Estimates for ideal, clean interfaces

Crystal	Functional	W_sep [J m-2]
SrPd₅(101̄0) (P6/mmm) with a TiC(100) (Fm3̄m) overlayer	ML-r²SCAN+rVV10	2.38
ZrPtGe(001) (Pnma) with a Ga(001) (Cmce) overlayer	ML-r²SCAN+rVV10	2.58